Compound & Theory & Remark & Electron Schottky barrier [eV] \\
\hline
ZrW2 on ZnSe(001) & ML-r²SCAN with HSE06 band edges & this method failed a lab check & 1.03 \\
ZrGe on diamond(110) & ML-r²SCAN with HSE06 band edges & this method failed a lab check & 4.25 \\
film of molybdenum sesquisulfide on β-Ga$_{2}$O$_{3}$ (100) & ML-r²SCAN with HSE06 band edges & this method failed a lab check & 0.93 \\
La3Sn7 on BeTe(110) & ML-r²SCAN with HSE06 band edges & this method failed a lab check & 1.70 \\
RhGa on AlGaN2(10-10) & ML-r²SCAN with HSE06 band edges & this method failed a lab check & 1.97 \\
NbB on Ga2AsSb(110) & ML-r²SCAN with HSE06 band edges & this method failed a lab check & 0.08 \\
film of Cu$_{3}$Se$_{2}$ on germanium (001) & ML-r²SCAN with HSE06 band edges & this method failed a lab check & 0.55 \\
film of ErGa$_{2}$ on gallium nitride (0001) & ML-r²SCAN with HSE06 band edges & this method failed a lab check; 4f levels left out & 0.82 \\